Output of a DFT surrogate for materials that may not exist (not first-principles results)

Calculations on the InGaAs (In fraction 0.3125)/AlAs interface, pseudomorphic on Si(001) with ML-HSE06 with spin–orbit coupling (remark: this method failed a lab check) yield an electron barrier from In₀.₃₁₂₅Ga₀.₆₈₇₅As into AlAs of 0.12 eV.

With ML-r2SCAN+rVV10 with HSE06 band edges, we obtain for rhombohedral CaCN₂(112̄0) on cubic Si(110), lattice match 2 a hole barrier from CaCN₂ into Si of -2.58 eV.

Calculations on AlTe2Se in P21/m with ML-r2SCAN+rVV10 yield a bulk modulus B of 28.6 GPa.

With ML-DFT-r2SCAN, we obtain for crystalline IrNi on amorphous ZrO2 with 4.5 O/nm² between them (remark: a learned potential made the glass) an unrelaxed work of separation of 2.04 J/m2.

Calculations on the AlAsSb (Sb fraction 0.75)/CdSSe (Se fraction 0.9375) interface, pseudomorphic on In₀.₇₅Al₀.₂₅As(001) with ML-HSE06 with spin–orbit coupling (remark: this method failed a lab check) yield an electron barrier from AlAs₀.₂₅Sb₀.₇₅ into CdS₀.₀₆₂₅Se₀.₉₃₇₅ of -1.15 eV.

Calculations on Rh/β-Ga₂O₃(2̄01) with ML-r2SCAN with HSE06 band edges (remark: this method failed a lab check) yield an n-type SBH of 1.07 eV.

With ML-DFT-PBEsol, we obtain for a (001)-oriented Cu₃Ge surface in Pmmn, No. 59 a γ_surf of 1.12 J/m2.

With ML-DFT-HSE06, we obtain for Ra₃Co₂WO₉ in P3̄m1, No. 164 an optical dielectric constant of 5.35.

Calculations on a (211)-oriented Mn₃Pd surface in Pm3̄n, No. 223 with ML-DFT-r2SCAN yield a WF of 4.05 eV.

Calculations on a (010)-oriented Ag₂ZnSnO₄ surface in Pc, No. 7 with ML-RPBE yield a ΔE_H (RPBE) of -0.36 eV.

Calculations on amorphous Si68Sr32 oxynitride with 22% N with ML-r2SCAN+rVV10 (remark: a learned potential made the glass) yield a ΔEf of -2.68 eV per atom.

With ML-r2SCAN with HSE06 band edges, we obtain for Zr₅Ge₃/AlGaSb₂(001) (remark: this method failed a lab check) an n-type SBH of 0.53 eV.

Calculations on ZrTiCrIr7 in C2/m with ML-r2SCAN, quasi-harmonic to first order yield an αV/3 at 300 K (r2SCAN) of 7.0 ppm/K.

With ML-r2SCAN on a learned potential's paths, we obtain for vacancy-mediated Am self-diffusion in Am₂Ru₂O₇ in C2/m, No. 12 (ion charge: 3, path: the easiest) an activation barrier for hopping of 1.96 eV.

With ML-DFT-r2SCAN, we obtain for Be₃ZnCl₃O in P6̄2m, No. 189 a resistivity ρ at 300 K of 36.4 μΩ cm.

With ML-r2SCAN with hybrid band edges, we obtain for an a-Hf₀.₆Ga₀.₄O₁.₈/ML MoS₂ stack (remark: a learned potential made the glass; this method failed a lab check) a conduction-band offset ΔEc (Hf₀.₆Ga₀.₄O₁.₈ relative to MoS₂) of 1.72 eV.

With ML-HSE06 with spin–orbit coupling, we obtain for In0.8125Al0.1875P/In0.625Al0.1875Ga0.1875As0.75Sb0.25 on AlAs0.0625Sb0.9375(110) (remark: this method failed a lab check) a hole barrier from In₀.₈₁₂₅Al₀.₁₈₇₅P into In₀.₆₂₅Al₀.₁₈₇₅Ga₀.₁₈₇₅As₀.₇₅Sb₀.₂₅ of -0.44 eV.

With ML-r2SCAN+rVV10, we obtain for Sr₂MnTe₃ in Fm3̄m, No. 225 an estimated band gap Eg of 1.69 eV.

With ML-r2SCAN+rVV10 with HSE06 band edges, we obtain for cubic K₂O(111) on cubic InAs(111)A, lattice match 3 a hole barrier from K₂O into InAs of -1.01 eV.

With ML-DFT-r2SCAN, we obtain for Li₈Sb₂Se in Immm, No. 71 an average electron effective mass of 0.38 m₀.

With ML-DFT-r2SCAN, we obtain for a (0001)-oriented Ag₄Pt₃O₈ surface in R3̄m, No. 166 an ionization potential of 4.68 eV.

Calculations on rhombohedral Pt₃Te₄(0001) on top of tetragonal Fe₂B(101) with ML-r2SCAN+rVV10 (remark: this method failed a lab check) yield an interfacial work of separation of 1.58 J/m2.

Calculations on a-(Ti₀.₇Zr₀.₂₅Hf₀.₀₅)O₂ with ML-r2SCAN with HSE06's shift (remark: a learned potential made the glass; this method failed a lab check) yield an estimated E_Tauc of 4.11 eV.

With ML-DFT-r2SCAN, we obtain for Y₂IrBi₃Si₄ in P4̄m2, No. 115 a bulk modulus B of 75 GPa.